Machine-learning estimates for known or invented materials (not simulated directly):

| crystal | space group | case | functional | remark | result |
|---|---|---|---|---|---|
| Sc2Nb3C5 | C2/m | - | ML-r2SCAN | - | bulk modulus B 251 GPa |
| Ba3NiSb2O9 | P63mc | - | ML-PBEsol+U | - | static dielectric constant 18.6 |
| amorphous MoSiP (atomic ratio Mo:Si:P = 71:13:16) | - | - | ML-r2SCAN | a learned potential made the glass | mass density ρ_m 8.53 g/cm3 |
| RbCu9Mn4 | I4/mcm | - | ML-r2SCAN | - | bulk modulus B 82 GPa |
| Al2CuS4 | P21/m | - | ML-r2SCAN | - | ΔE_f -0.93 eV atom⁻¹ |
| TiVGe | I4/mmm | (001) surface | ML-r2SCAN | - | workfunction 3.26 eV |
| VWO5 | P4/n | - | ML-r²SCAN+U | - | electronic contribution to the dielectric constant 4.25 |
| amorphous Co9Zr | - | - | ML-r2SCAN | a learned potential made the glass | E_form 0.03 eV atom⁻¹ |
| V2IrO7(010) surface | P-1 | - | ML-r2SCAN | - | surface energy γ 0.59 J/m^2 |
| HfSi2(010) covered by Zr3Te(110) | - | - | ML-r²SCAN+rVV10 | this method failed a lab check | work of separation 4.77 J/m^2 |
| InCrSbO6 | P42nm | - | ML-r²SCAN+U and HSE06 | - | electronic contribution to the dielectric constant 5.18 |
| PtAu2MoO6 | C2/c | Mo on Pt's site | ML-r²SCAN with HSE06 band edges | further charges may be stable | (+/0) level relative to the valence band maximum 1.21 eV |
| Bi4SnTe7 | P-3m1 | Te-on-Sn antisite (TeSn) | ML-DD-RSH-CAM | further charges may be stable | (+/0) level relative to the valence band maximum 0.32 eV |
| β-(Al0.75In0.25)2O3/β-AlGaO3 interface, coherently strained to (001)-oriented β-Al0.5Ga1.5O3 | - | - | an ML model of a dielectric-dependent hybrid + spin-orbit coupling | this method failed a lab check | electron barrier from the first layer into the second layer 0.15 eV |
| Gd6Ir2Os4O21 | Pmmm | neutral Ir vacancy (VIr), Ir-rich conditions | ML-r2SCAN | - | defect formation energy 1.67 eV |
| MgBaSn2As4 | I-4 | Ba vacancy (VBa), in the growth regime where the defect forms most readily | ML-r²SCAN+rVV10 with HSE06 band edges | further charges may be stable | formation energy with the Fermi level at midgap 1.38 eV |
| As(0001)/single-layer TiS3 | - | - | ML-r²SCAN+rVV10 | - | rigid work of separation 0.32 J/m^2 |
| CaY2Te4 | P2/m | H interstitial (H_{i}) | an ML model of the study of a defect (r²SCAN+rVV10, against HSE06's band edges) | further charges may be stable | energy of formation of the defect with the Fermi energy at the gap centre, in the growth limit that favours it 1.59 eV |
| Au(111) deposited on Y2SiO5(001) | - | - | ML-r²SCAN+rVV10 | this method failed a lab check | work of separation 0.77 J/m^2 |
| Fm-3m Rh(110) on Pnma CaZrO3(010) | - | - | ML-r²SCAN+rVV10 with HSE06 band edges | this method failed a lab check | electron Schottky barrier 2.58 eV |
| Pt(100)/single-layer PtTe2 | - | - | ML-r²SCAN+rVV10 | - | rigid work of separation 2.09 J/m^2 |
| Pd3B/ZnO(10-10) Schottky junction | - | - | ML-r²SCAN with HSE06 band edges | this method failed a lab check | electron Schottky barrier 0.06 eV |
| CaGaO(BO3) | Ccc2 | Mg on Ga's site | ML-r²SCAN with HSE06 band edges | further charges may be stable | (0/-) level relative to the valence band maximum 2.06 eV |
| GdTe2RhO8 | P21 | - | ML-HSE06 | - | electronic contribution to the dielectric constant 4.60 |
| Pt | - | dilute solid solution of copper | ML-r2SCAN | - | dissolution energy from the elemental solute -0.45 eV |
| CsF(110)/GaAs(111)B | - | - | ML-r²SCAN+rVV10 with HSE06 band edges | - | hole barrier from the film into the substrate -4.08 eV |
| ScAl3N4(010) [wurtzite (11-20)] covered by CaO(100) | - | - | ML-r²SCAN+rVV10 | this method failed a lab check | work of separation 1.16 J/m^2 |
| LaSc0.75Y0.25O3/Ba0.5Pb0.5Zr0.75Ge0.25O3 on PbSnO3(001) | - | - | an ML model of a dielectric-dependent hybrid + spin-orbit coupling | this method failed a lab check | hole barrier from the first layer into the second layer -0.48 eV |
| amorphous Si–Al–O–N (26.5 at.% Si, 13 at.% Al, 36.3 at.% O and 24.2 at.% N) | - | - | ML-r2SCAN | a learned potential made the glass | E_form -2.15 eV atom⁻¹ |
| CaSi/diamond(111) Schottky junction | - | - | ML-r²SCAN with HSE06 band edges | this method failed a lab check | electron Schottky barrier 3.92 eV |
| KLiTe(100) surface | Pnma | - | ML-r²SCAN+rVV10 | - | IP 2.86 eV |
| InTeBr bilayer | - | - | ML-r²SCAN+rVV10 | this method failed a lab check | work of separation 0.203 J/m^2 |